Within ML-DD-RSH-CAM, interstitial oxygen in KTlCO₃ (P3̄m1) (remark: further charges may be stable) is found to have a (+1/0) thermodynamic transition level above the valence band edge of 1.5 eV.
Within ML-r²SCAN+rVV10, Im-3m Ta(110) on F-43m BP(110) (remark: this method failed a lab check) is found to have a W_sep of 4.0 J/m^2.